BaO8Ru2Sr (10-14) surface in #148 by ML-r²SCAN+rVV10 => ionization energy 5.62 eV